A machine-learned model estimated all of the following values to approximate the stated functional; they are not calculations or measurements. Some random noise has been added.

The surrogate HSE06 result for the Eb (isolated defects minus complex) for neutral pair from neutral constituents of a Li interstitial adjacent to a Li interstitial in diamond cubic Si (Fd3̄m) is 0.42 eV.
Surrogate HSE06 | interstitial Cl next to interstitial H in anatase TiO2 (I41/amd) | E_bind (neutral defects, positive means attraction) | about 3.6 eV
The relaxed work of separation (impurity left on the energetically preferred surface) for an interface holding a sheet density of 3.0e14 C atoms per cm² between Nb(110) and tetragonal zirconia-structured HfO$_2$(101) (remark: this method failed a lab check: a work of adhesion's change between two substrates), according to surrogate r²SCAN+rVV10, is 2.0 J/m^2.
The E_b (isolated defects minus complex) for neutral pair from neutral constituents that surrogate HSE06 assigns to hydrogen in an interstitial position paired with tantalum at the tungsten position in 2H-WS₂ is 1.44 eV.
Modelling substitutional ruthenium on the germanium site complexed with zinc at an interstitial site in zinc-blende SiGe (long-range-ordered alloy) with surrogate HSE06, one finds that the binding energy E_b (neutral pair from neutral constituents, positive if bound) is 1.55 eV.
What does surrogate r2SCAN give for the segregation energy (dopant energy at the best interface site minus that inside the semiconductor) of one Ni atom in an interstitial position at an interface site in the a-SnO$_2$/Si(001) stack (remark: an idealized interface; a learned potential made the glass)? -0.1 eV.
For one Cl atom in an interstitial position where Y$_2$In (relaxed from COD 1539401) meets Si(111) (remark: an idealized interface), surrogate r2SCAN gives the segregation energy as -4.4 eV.
For the Ta(110)-on-NaCl(001) interface carrying O at a coverage of 0.55 ML (remark: this method failed a lab check: a work of adhesion's change between two substrates), we find the surrogate r²SCAN+rVV10 work of separation (relaxed, with the impurity staying on whichever surface gives the lower energy) to be 0.5 J/m^2.
For the energy of segregation (dopant at the optimal interface site minus dopant in the semiconductor) of an extra Ru atom between lattice sites placed at the a-Si$_{0.7}$Ge$_{0.3}$O$_2$-on-Si(001) interface (remark: an idealized interface; a learned potential made the glass), surrogate r2SCAN yields -0.8 eV.
Note that the surrogate r2SCAN segregation energy per atom (most stable interface position minus a position inside the semiconductor) for the Pd_i defect where Ni$_2$Ge meets Ge(001) (remark: an idealized interface) is -2.18 eV.
Applied to an interstitial Al atom placed at the a-Hf$_{0.7}$Ga$_{0.3}$O$_{1.85}$-on-SiGe$_3$(001) interface (remark: an idealized interface; a learned potential made the glass), surrogate r2SCAN gives the best-site segregation energy as -5.4 eV.
